Machine-learning estimates, not calculations

{"compound": "bulk 2H-WSe₂", "system": "iron hopping between interstitial positions, q=+1", "method": "ML-estimated r²SCAN", "migration barrier [eV]": 0.84}
{"compound": "rhombohedral LaAlO₃", "system": "defect pair of sulfur replacing oxygen and a vacant aluminum site (SO–VAl)", "method": "ML-HSE06", "remark": "shallow levels aren't counted", "(3+/2+) defect level above the top of the valence band [eV]": 1.74}
{"compound": "rock-salt MgO", "system": "sodium hopping between interstitial positions, q=+1", "method": "estimated r²SCAN", "migration barrier [eV]": 1.02}
{"compound": "molybdenite (MoS₂)", "space_group": "P6₃/mmc", "system": "defect pair of carbon replacing molybdenum and potassium replacing molybdenum (CMo–KMo)", "method": "ML-predicted HSE06", "binding energy Eb for Fermi level in the middle of the gap (positive = bound) [eV]": 1.76}
{"compound": "monoclinic ZrO2", "space_group": "P21/c", "system": "Sc on Zr's site next to interstitial Mn", "method": "ML-estimated HSE06", "binding energy Eb for Sc_Zr⁻ + Mnᵢ²⁺ → (Sc_Zr-Mnᵢ)⁺ (positive = bound) [eV]": 0.78}
{"compound": "β-SiC", "system": "defect pair of sulfur replacing carbon and fluorine in an interstitial position (S_C–Fᵢ)", "method": "ML-estimated HSE06", "binding energy Eb for S_C²⁺ + Fᵢ⁻ → (S_C-Fᵢ)⁺ (positive = bound) [eV]": 1.11}
{"compound": "zinc-blende GaAs", "space_group": "F-43m", "system": "Ga on As's site next to La on Ga's site", "method": "surrogate HSE06", "binding energy Eb for Ga_As²⁻ + La_Ga⁰ → (Ga_As-La_Ga)²⁻ (positive = bound) [eV]": 0.02}
{"compound": "rutile GeO2", "space_group": "P42/mnm", "system": "Ag on Ge's site next to Sn on Ge's site", "method": "ML-predicted HSE06", "remark": "shallow levels aren't counted", "(0/-) defect level above the top of the valence band [eV]": 0.95}
{"compound": "alpha-quartz SiO₂", "space_group": "P3₂21", "system": "defect pair of zinc replacing silicon and a silicon interstitial (Zn_Si–Siᵢ)", "method": "ML-HSE06", "binding energy Eb for Zn_Si²⁻ + Siᵢ⁰ → (Zn_Si-Siᵢ)²⁻ (positive = bound) [eV]": 1.3}
{"compound": "ferroelectric orthorhombic HfO₂", "system": "defect pair of a vacant oxygen site and cobalt in an interstitial position (Vac_O–Coᵢ)", "method": "ML-predicted HSE06", "binding energy Eb for Vac_O⁰ + Coᵢ⁺ → (Vac_O-Coᵢ)⁺ (positive = bound) [eV]": 1.04}
{"compound": "hexagonal La₂O₃", "system": "defect pair of germanium replacing lanthanum and phosphorus replacing oxygen (GeLa–PO)", "method": "ML-estimated HSE06", "binding energy Eb for Ge_La⁺ + P_O⁵⁺ → (Ge_La-P_O)⁶⁺ (positive = bound) [eV]": 1.31}
{"compound": "YF3", "space_group": "Pnma", "system": "Pt migration by the interstitial mechanism, orthorhombic, charge +2", "method": "estimated HSE06", "migration barrier [eV]": 1.9}
{"compound": "wurtzite GaN", "space_group": "P6₃mc", "system": "defect pair of phosphorus replacing gallium and silicon replacing gallium (PGa–SiGa)", "method": "estimated HSE06", "binding energy Eb for P_Ga⁰ + Si_Ga⁺ → (P_Ga-Si_Ga)⁺ (positive = bound) [eV]": 0.33}
{"compound": "β-Ga₂O₃", "system": "defect pair of iron replacing gallium and phosphorus replacing gallium (FeGa–PGa)", "method": "ML-HSE06", "binding energy Eb for Fe_Ga⁻ + P_Ga²⁺ → (Fe_Ga-P_Ga)⁺ (positive = bound) [eV]": 1.01}
{"compound": "diamond cubic Si", "space_group": "Fd-3m", "system": "interstitial Co next to interstitial Cr", "method": "surrogate HSE06", "remark": "shallow levels aren't counted", "(+/0) defect level above the top of the valence band [eV]": 1.14}
{"compound": "BN", "space_group": "F4̄3m", "system": "defect pair of bromine replacing nitrogen and lithium in an interstitial position (Br_N–Liᵢ)", "method": "ML-estimated HSE06", "binding energy Eb for Br_N⁰ + Liᵢ⁺ → (Br_N-Liᵢ)⁺ (positive = bound) [eV]": 1.67}